Estimates, from a fitted model

Columns: ML-estimated bandgap [eV]; ML-estimated optical dielectric constant; ML-estimated static dielectric constant; ML-estimated Young's modulus [GPa]
KSbTe$_2$ | 0.50 12.8 38 33.5
PtRh$_6$I$_2$O$_{15}$ | 1.30 8.0 12 150
Rb2SCl6 | 2.57 3.76 7.4 20.6
SrH2Br2O (space group Pnma) | 5.92 3.09 8 34.5
Al$_{0.03}$CsGa$_{0.97}$Se$_2$ | 2.80 4.25 7.9 21.9
Ba$_3$Fe$_2$Te$_{12}$SO$_{28}$ | 2.59 4.05 13 56
ErSbPt | 0.12 17.0 19 145
Ba$_{0.5}$Sr$_{2.5}$Cu$_2$O$_5$ | 1.39 5.7 14 154
Li$_2$Hf$_{0.9}$Pt$_{0.1}$TeO$_6$ | 3.28 3.87 19 203
BaYTi4N7 | 1.66 8.9 46 260
SrMgO$_2$ (space group Fm$\bar{3}$m, cubic) | 5.82 3.31 12 180
Bi0.85La0.15OF | 3.59 4.52 46 85
Ba$_2$DyAlTe$_5$ | 1.43 6.9 15 44.3
SrZr(PS$_4$)$_2$ | 2.47 5.3 11 39.8
Pt$_2$ZnMoO$_6$ | 2.04 6.1 11 95
Lu$_2$CdMnO$_6$ | 2.07 5.01 18 182
GePSe (space group Pnna, orthorhombic) | 1.91 7.9 10 43.4
RuGe$_2$ | 0.36 24.8 43 221
In3Cu4AsP6Se19 | 1.44 8.4 14 34.3
Na0.1Ag0.4GePb1.75S4 | 1.90 8.1 38 40.8
Cd0.4Ca0.6O (space group Fm-3m) | 3.70 4.02 15 162
Li$_{0.99}$Ag$_{0.01}$Cl (space group Fm$\bar{3}$m, cubic) | 8.51 2.73 11 50
N$_2$H$_8$SnCl$_{2.88}$I$_{3.12}$ | 2.21 3.36 6.0 14.4
cobalt praseodymium oxide (CoPr2O6) | 1.24 6.2 20 131